# Learned estimates of DFT results for known or invented materials (not calculations)

At the ML-r2SCAN level, As4 Ni4 Sr3 (No. 71) shows a 400–700 nm absorption cross section per volume of a sphere in water in the small-particle limit of 25 μm²/μm³.

At the ML-r2SCAN level, Ga7 Pt12 Sc3 Y3 (No. 193) shows a ρλ along the worst axis of 39 ×10⁻¹⁶ Ω m².

According to ML-r2SCAN, Nb13Co3 (Amm2) has an RMS Fermi velocity of 3.4 ×10⁵ m/s.

According to ML-r2SCAN, Ba3 Si5 (No. 63) has an intensity reflection coefficient at 550 nm of 36 %.

At the ML-r2SCAN level, Ge1 Pd5 Sc1 (No. 123) shows a ρλ along the worst axis of 28 ×10⁻¹⁶ Ω m².

At the ML-r2SCAN + spin-orbit coupling level, Cu3 Sc1 Se3 (No. 148) shows a conduction-band spin splitting of 0 meV.

According to ML-r2SCAN+rVV10, O3 Pd1 Se1 (No. 12) (at 300 K) has an ω at 90% κph accumulation of 198 cm-1.

At the ML-r2SCAN level, Ga6 Ni1 Sr1 (No. 123) shows an interband ε2 at 1 eV of 30.

According to ML-r2SCAN+rVV10, Ac3 La1 Rb4 Se8 (No. 166) has a VB1–VB2 splitting of 0.00 eV.

At the ML-r2SCAN+U level, Ca3IrO6 (R-3) shows an elastic modulus of 126 GPa.

At the ML-r2SCAN level, Na3SbSe4 (I-43m) shows a maximum thickness-mode electromechanical coupling coefficient k_t² of 10.8 %.

According to ML-r2SCAN+U, Mn1 O6 Sb2 Zn1 (No. 146) has an energy separation to the next valence band of the same spin of 0.06 eV.

According to ML-r2SCAN, B24 Cr15 Ga1 (No. 156) has a net magnetization of 0.00 μB per atom.

At the ML-r2SCAN level, Cd2 O7 P2 (No. 12) (at 300 K) shows a median lifetime of the phonons responsible for heat conduction of 4 ps.

According to ML-r2SCAN, of the electrons alone, at long wavelengths, S5 Sb3 Tl1 (No. 14) has a birefringence δ of 0.50.

According to ML-r2SCAN+rVV10, Na3SmSb2Se6 (C2/m) has a volume per atom of 26 Å3/atom.